Within ML-r2SCAN+rVV10, amorphous Si0.7La0.2Zr0.1O1.9 (remark: a learned potential made the glass) is found to have a density (d) of 3.50 g/cm^3.
The (11-20) surface of Tl2Se3 (space group P61) (from the bulk band edges) was studied in ML-hybrid DFT (HSE06), where its E_vac − E_VBM equals 5.20 eV.
The (110) surface of TiVSiO6 (space group P42nm) was studied in ML-r2SCAN+U, where its surface energy per unit area equals 0.78 J m-2.
the CuPd (110)/alumina (11−20) (corundum type) interface was studied in ML-r2SCAN+rVV10 (remark: this method failed a lab check), where its reversible work per unit area to separate the interface into two free surfaces equals 1.31 J m-2.
Within an ML model of a dielectric-dependent hybrid + spin-orbit coupling, the lead hafnate/KTaxSb1−xO3 (x = 0.25) heterojunction on a (001) KTaO3 substrate (remark: this method failed a lab check) is found to have a conduction band step from PbHfO3 to KTa0.25Sb0.75O3 of -1.44 eV.
PrP3O9 (space group #20) was studied in ML-DFT (r2SCAN), where its ε(0) equals 6.7.
a film of sodium phosphide (0001) on zinc orthostannate (001) [spinel (100)] was studied in ML-r2SCAN+rVV10 (remark: this method failed a lab check), where its work per unit area to separate the interface into two free surfaces equals 1.48 J m-2.
Within ML-r2SCAN+rVV10, from the Fermi surface, Zr2PbC (space group #194) is found to have a directionally averaged Drude plasma energy of 5.05 eV.
Within ML-r2SCAN+rVV10, amorphous Zn0.63Ga0.22W0.15O1.41 (remark: a learned potential made the glass) is found to have a Young's modulus of 78 GPa.
Within ML-DFT (r2SCAN), a palladium monosilicide contact on beryllium telluride (001) is found to have an interface energy per unit area of 0.91 J m-2.
the Si1−xGex (x = 0.15625)/Si1−xGex (x = 0.21875) heterojunction on a (001) Si0.5Ge0.5 substrate was studied in ML-HSE06 + spin-orbit coupling (remark: this method failed a lab check), where its conduction band step from Si0.84375Ge0.15625 to Si0.78125Ge0.21875 equals 0.06 eV.
Within ML-r2SCAN+rVV10 with HSE06 band edges, the Bi self-interstitial in Ca2MgBi2 (space group #36) (remark: further charges may be stable) is found to have a (0/−) CTL above the VBM of 0.36 eV.